Estimated by a model fitted to DFT

alpha-Al2O3, complex of substitutional Zn on the Al site and an extra O atom between lattice sites at nearest-neighbour separation
functional: surrogate HSE06
remark: shallow levels aren't counted
transition level for +1/0 relative to the VBM: 0.84 eV

monoclinic HfO2, interstitial nitrogen beside interstitial copper
functional: surrogate HSE06
binding energy (positive if they attract) (between neutral defects): 3.28 eV